Surrogate-model predictions

hexagonal LaZn₅ (112̄1)/tetragonal TiAl (101) by ML-r2SCAN+rVV10 -> separation work 2.72 J m⁻²
rhombohedral HgIn (011̄2)/cubic BP (100) by ML-r2SCAN+rVV10 (remark: this method failed a lab check: work of separation) -> separation work 1.88 J m⁻²
rock salt-structured ZrN (110)–Ce (111) interface by ML-r2SCAN+rVV10 (remark: this method has passed no lab check, and failed one on pairs that react) -> ideal work of separation (W_sep) 3.3 J m⁻²
orthorhombic YCuS₂ (100)/orthorhombic In₄Se₃ (010) by ML-r2SCAN+rVV10 -> separation work 0.49 J m⁻²